Wherever a method is named below, the value is a machine-learned estimate of what it would give, not a calculation or measurement. Some random noise has been added.

At the estimated r2SCAN level, the relaxed film-substrate work of separation for the Mo(110)/LiF(001) (rock salt type) interface after the addition of 7.9e14 atoms/cm² of S (remark: not checked against measurements) is 0.1 J/m2.
The pair binding energy for neutral defects (isolated defects minus complex) for the complex formed by the aluminum interstitial and the niobium interstitial in InP, according to estimated HSE06, is 0.44 eV.
The estimated HSE06 E_bind for neutral pair from neutral constituents (energy released on pairing) for the Nb_Si-As_Ge associate in zincblende SiGe (an ordered alloy) is 0.9 eV.
The estimated r2SCAN prediction for the minimum segregation energy (interface minus semiconductor interior, at the most favourable site) of interstitial Nb at the interface of Ge(110) with an overlayer of VSi2 (remark: an idealized interface) is -3.5 eV.
Within the estimated r2SCAN+rVV10 approximation, the relaxed film-substrate work of separation for a film of Os(0001) on HfO2(101) (tetragonal zirconia structure) with 4.5 S atoms per square nanometre at the interface (remark: this method failed a lab check: a work of adhesion's change between two substrates) takes the value about 0.53 J/m2.
